Approximate values from a learned model for materials that may not exist

crystal  symmetry  theory  remark  result
IrNiSrO6  P-31c  ML-r²SCAN+U  -  isochoric specific heat capacity (298 K) 0.381 kJ/(kg K)
Ti14Mn9Ga3N24  Imm2  ML-r²SCAN  -  Im ε_inter at ħω = 5 eV 7.93
ordered Hf0.5Ti0.5Ru  P4/mmm  ML-r²SCAN  -  cohesion energy calculated with SO coupling 6.57 eV/atom
Al2InCr  P-3m1  ML-r²SCAN  -  crystal density 5.01 g cm⁻³
CrNb3Sc2Si5  C2  ML-r²SCAN  -  Debye sound velocity v_D 4.98 km/s
RhPdSn4Al4Ti8Gd2  Amm2  ML-r²SCAN  -  energy of the lowest non-ferromagnetic order relative to the ferromagnetic state -4 meV per magnetic atom
Zn9CeCa2  P4/mmm  ML-r²SCAN  -  Im ε_inter at ħω = 0.75 eV 67
Ca3La6Ta2Co6Sn6  C2/m  ML-r²SCAN  -  √⟨v_F²⟩ 2.03 ×10⁵ m/s
Sr3Rh4NiLa2  P-4m2  ML-r²SCAN  -  Debye sound velocity v_D 1.81 km/s
K5NaZn9S4O8  C2/m  ML-r²SCAN+rVV10  -  energy separation ΔE to the next valence band 0.016 eV
La7In7Cu2Ag  Cm  ML-r²SCAN  -  imaginary part of the dielectric function at 633 nm 21.2
NbAs (101)/ferroelectric orthorhombic HfO2 (110) contact  -  ML-r²SCAN+rVV10 with HSE06 band edges  this method failed a lab check  φ_Bp 3.93 eV